Se67Ge33 glass by an ML model of a learned potential -> density 3.93 g/cc